Machine-learning estimates, not calculations

{"formula": "CuMnAs(001) on top of CrSb(10-10)", "xc": "ML-r²SCAN+rVV10", "work of separation (WoS) [J/m^2]": 2.1}
{"formula": "HoRh(110) on top of GaF3(0001)", "xc": "ML-r²SCAN+rVV10", "remark": "this method failed a lab check: work of separation", "work of separation (WoS) [J/m^2]": 2.82}
{"formula": "Fm-3m TaN(100) on P-6m2 LiPd(0001)", "xc": "ML-r²SCAN+rVV10", "work of separation (WoS) [J/m^2]": 2.77}
{"formula": "Nb(110) on top of RuGa2(111)", "xc": "ML-r²SCAN+rVV10", "remark": "this method failed a lab check: work of separation", "work of separation (WoS) [J/m^2]": 3.26}
{"formula": "BaNb7O9(001) on top of β-Co(111)", "xc": "ML-r²SCAN+rVV10", "work of separation (WoS) [J/m^2]": 1.65}
{"formula": "LaS(100) on top of RbDyO2(10-11)", "xc": "ML-r²SCAN+rVV10", "remark": "this method failed a lab check: work of separation", "work of separation (WoS) [J/m^2]": 0.86}
{"formula": "ScAl3(100) on top of In(110)", "xc": "ML-r²SCAN+rVV10", "work of separation (WoS) [J/m^2]": 1.71}
{"formula": "MgAg(110) on top of Cr2AlC(0001)", "xc": "ML-r²SCAN+rVV10", "work of separation (WoS) [J/m^2]": 3.03}
{"formula": "Pd(100) on top of cubic CdSe(110)", "xc": "ML-r²SCAN+rVV10", "remark": "this method failed a lab check: work of separation", "work of separation (WoS) [J/m^2]": 1.82}
{"formula": "CeO2(111) on top of Tm2O2S(0001)", "xc": "ML-r²SCAN+rVV10", "work of separation (WoS) [J/m^2]": 2.12}
{"formula": "Ti5Si3(10-10) on top of La2BiO2(101)", "xc": "ML-r²SCAN+rVV10", "work of separation (WoS) [J/m^2]": 2.3}
{"formula": "Ti2O3(11-20) on top of LaTe(100)", "xc": "ML-r²SCAN+rVV10", "work of separation (WoS) [J/m^2]": 1.35}